These calculated values have been blurred a little, so none is exact

## monoclinic HfO2 [P21/c], C on O's site next to Sr on Hf's site
approximate DFT-HSE06 results
transition level above valence band (-3/-4): 3.72 eV